La<sub>2</sub>CaRuO<sub>6</sub> in P-1, triclinic
functional: ML-r2SCAN
electron density-of-states effective mass: 5.3 m_0

FrTl(SeO4)2 in Pnma
functional: ML-r2SCAN
electron density-of-states effective mass: 0.62 m_0